These calculated values have been blurred a little, so none is exact

4H-SiC, vacancy on the Si sublattice adjacent to the O_i defect; approximate HSE06 (remark: v_Si–O_i(-2) can rearrange into a lower defect; v_Si–O_i can rearrange into a lower defect; v_Si(-4) may not be converged; v_Si can rearrange into a lower defect); pair binding energy for a Fermi level at the conduction band's bottom 0.55 eV
Al2O3 (R-3c), +3 state of diffusing Mn interstitials, corundum, unpaired electrons: 2; approximate r2SCAN (remark: If the spin changes on the way, to 4 unpaired electrons, the barrier in r2SCAN could be as low as 2.45 eV; In HSE06 the form with 4 unpaired electrons is 0.11 eV lower, and its own barrier is 2.27 eV); migration energy (in all three dimensions) 3.14 eV
monoclinic HfO2, interstitial N; approximate HSE06 (remark: N_i can rearrange into a lower defect); (+1/0) level measured from the valence band maximum 2.37 eV
wurtzite GaN, C substituting for Ga next to the Ga vacancy; approximate HSE06; transition level above valence band (-1/-2) 1.87 eV
BN, diffusing Li interstitials carrying total charge +1, zinc-blende; approximate r2SCAN; migration enthalpy (in all three dimensions) 2 eV
Si2N2O (Cmc21), Fe migration by the interstitial mechanism, orthorhombic, charge +2, unpaired electrons: 4; approximate r2SCAN; migration barrier (along [0 0 1]) 0.88 eV
zincite (ZnO), missing Zn atom beside a Mg atom occupying a Zn site; approximate HSE06; thermodynamic charge transition level (-1/-2) from the valence band 1.6 eV
Hf0.5Zr0.5O2 in hafnia's polar orthorhombic form, with Hf and Zr in alternate (001) planes, Al_Hf-Si_Hf complex; approximate HSE06; fixed-charge binding energy (q = 0) 1.17 eV